# Surrogate-model predictions

We ran ML-r2SCAN on AgIn4S8Sc (R3m) and found that its vibrational free energy F_vib at T = 298 K is -17 meV atom⁻¹. When CS2V2 (R-3m) is calculated with ML-r2SCAN, the vibrational free energy F_vib at T = 298 K is 39 meV atom⁻¹. We ran ML-r2SCAN on MnPo2 (P-3m1) and found that its vibrational free energy F_vib at T = 298 K is -67 meV atom⁻¹. We ran ML-r2SCAN on As4Ge4K4RhRu7 (Cmm2) and found that its vibrational free energy F_vib at T = 298 K is -24 meV atom⁻¹.